Surrogate-model predictions

Q: What does ML-predicted HSE06 give for Sr occupying one Hf site in the first coordination shell of Al substituting for Hf in monoclinic HfO2 in P21/c?
A: The fixed-charge binding energy for Al_Hf(-1) + Sr_Hf(0) → Al_Hf–Sr_Hf(-1) is 1.77 eV.

Task: estimate the estimated HSE06 result for the nearest-neighbour configuration of Se substituting for O and a vacant La site in hexagonal La2O3 in P-3m1.
Answer: neutral-state association energy 4.03 eV

Task: estimate the ML-predicted HSE06 result for the Mo_Ti-N_O complex in rutile TiO2.
Answer: reaction energy gain for Mo_Ti(+2) + N_O(+5) → Mo_Ti–N_O(+7) -0.43 eV

Task: estimate the surrogate HSE06 result for Sn replacing a Ge atom next to a vacancy on the Si site in zinc-blende SiGe (an ordered alloy) (remark: shallow levels aren't counted).
Answer: position of the +1/0 level above the VBM 0.07 eV

Q: What does surrogate HSE06 give for interstitial F with the N-on-O substitution as its nearest neighbour in rutile SnO2?
A: The binding energy (positive if they attract) (N_O(+4) + F_i(0) → N_O–F_i(+4)) is 1.84 eV.

Task: estimate the ML-HSE06 result for Mn interstitial [+3] in rutile GeO2.
Answer: energy barrier for diffusion (excluding formation) 0.86 eV

Q: What does ML-HSE06 give for O on N's site next to P on N's site in wurtzite AlN in P63mc (remark: shallow levels aren't counted)?
A: The thermodynamic +2/+1 level above the valence band is 0.47 eV.

Q: What does surrogate HSE06 give for substitutional Si on the Zn site as a nearest neighbour of substitutional Ga on the O site in wurtzite ZnO (remark: shallow levels aren't counted)?
A: The thermodynamic charge transition level (+5/+3) from the valence band is 0.26 eV.

Task: estimate the estimated HSE06 result for Si on C's site next to Zn on Si's site in 4H-SiC.
Answer: binding energy (positive if they attract) (Si_C(0) + Zn_Si(-2) → Si_C–Zn_Si(-2)) -0.04 eV

Q: What does ML-predicted HSE06 give for C at a site normally held by Mg and Se substituting for O side by side in rock-salt MgO?
A: The stabilization energy of the pair in C_Mg(0) + Se_O(0) → C_Mg–Se_O(0) is 1.73 eV.

Q: What does ML-estimated HSE06 give for Mo at a Si site beside a Mn atom occupying a Si site in zircon-type HfSiO4?
A: The binding energy of the complex formed via Mn_Si(+1) + Mo_Si(+2) → Mn_Si–Mo_Si(+3) is -0.57 eV.

Q: What does ML-HSE06 give for N on O's site next to Si on O's site in bixbyite In2O3 in Ia-3?
A: The binding energy for N_O(-1) + Si_O(+2) → N_O–Si_O(+1) is 2.56 eV.

Task: estimate the estimated HSE06 result for the W_Al-Y_Al complex in theta-Al2O3 (remark: shallow levels aren't counted).
Answer: (0/-1) level measured from the valence band maximum 5.72 eV

Q: What does ML-HSE06 give for a Fe atom occupying a Ga site next to Hf on the Zn site in InGaZnO4 in P2/m (an ordered alloy)?
A: The charge-neutral pair binding energy is 1.14 eV.

Task: estimate the ML-estimated HSE06 result for a nearest-neighbor pair of substitutional rhenium on the molybdenum sublattice and niobium replacing a molybdenum atom in molybdenite (MoS2) in P63/mmc.
Answer: charge-neutral pair binding energy 1.35 eV

Task: estimate the ML-r2SCAN result for Sr(i) carrying total charge +2 in YF3 in Pnma (orthorhombic).
Answer: migration barrier 1.72 eV

Task: estimate the ML-predicted HSE06 result for the first-neighbour pair formed by As occupying one Zr site and Ta substituting for Zr in monoclinic ZrO2.
Answer: neutral complex dissociation energy 2 eV

Q: What does estimated HSE06 give for As on the Ga sublattice and substitutional Ag on the Ga site side by side in zinc-blende GaAs?
A: The equilibrium binding energy at the valence band's top is 0.57 eV.

Task: estimate the estimated HSE06 result for Y at a site normally held by Si and one Mg atom in place of a host Si atom on neighbouring sites in α-quartz SiO2 (remark: shallow levels aren't counted).
Answer: transition level above valence band (0/-1) 2.6 eV

Task: estimate the surrogate HSE06 result for C substituting for Ga adjacent to the O vacancy in beta-Ga2O3 (remark: shallow levels aren't counted).
Answer: position of the +3/+1 level above the VBM 2.87 eV

Task: estimate the ML-estimated HSE06 result for diffusing Fe interstitials with charge +1 in SnO (tetragonal).
Answer: migration enthalpy 0.56 eV

Q: What does ML-r2SCAN give for interstitial Br atoms carrying total charge -1 in bulk 2H-WS2?
A: The kinetic barrier to long-range diffusion is 0.84 eV.

Task: estimate the surrogate HSE06 result for Ca on Hf's site next to interstitial Mn in HfZrO4 in Pc (an ordered alloy).
Answer: binding energy (positive if they attract) (Ca_Hf(-2) + Mn_i(0) → Ca_Hf–Mn_i(-2)) 0.3 eV

Q: What does surrogate HSE06 give for Si on B's site next to interstitial Cl in BN in F-43m?
A: The binding energy for all-neutral constituents is 2.94 eV.

Task: estimate the ML-predicted HSE06 result for lithium in place of one beryllium atom paired with scandium substituting for beryllium in bromellite (BeO).
Answer: binding energy of the pair in charge state +1 0.28 eV

Task: estimate the ML-estimated HSE06 result for the +2 state of Cd_Ge + V_Ge complex in Ge (diamond-cubic).
Answer: kinetic barrier to long-range diffusion 1.22 eV

Task: estimate the ML-HSE06 result for substitutional nickel on the zinc sublattice beside aluminum on the zinc site in zinc-blende ZnS in F-43m.
Answer: neutral complex dissociation energy 1.48 eV

Task: estimate the estimated HSE06 result for interstitial C next to interstitial Na in sinoite (Si2N2O).
Answer: association energy for C_i(-1) + Na_i(+1) → C_i–Na_i(0) 1.76 eV

Task: estimate the ML-predicted HSE06 result for a complex of Na at a Ga site and a H_i interstitial in In0.5Ga0.5As, with In and Ga in alternate (001) planes (the real alloy is mostly random).
Answer: binding energy (positive if they attract) (Na_Ga(-2) + H_i(+1) → Na_Ga–H_i(-1)) 1.11 eV

Task: estimate the ML-HSE06 result for a complex of Mn at an interstitial site and a single Fe interstitial at nearest-neighbour separation in C in Fd-3m (remark: shallow levels aren't counted).
Answer: transition level above valence band (+2/+1) 2.14 eV

Task: estimate the estimated HSE06 result for interstitial gallium beside a missing nitrogen atom in wurtzite GaN.
Answer: binding energy (positive if they attract) (v_N(+1) + Ga_i(+1) → v_N–Ga_i(+2)) 2.1 eV

Q: What does surrogate HSE06 give for mobile interstitial He with charge 0 in InP in F-43m (zinc-blende)?
A: The migration enthalpy is 0.78 eV.